# Machine-learning estimates for materials that may not exist

[ML-r2SCAN+U shifted to the HSE06 gap] RbPaMnO4 (space group Pmmn): estimated absorption edge offset above E_g = 0.239 eV
[ML-r2SCAN shifted to the HSE06 gap] Sc3AlAu9OF37 (space group R-3c): estimated absorption edge offset above E_g = 0.123 eV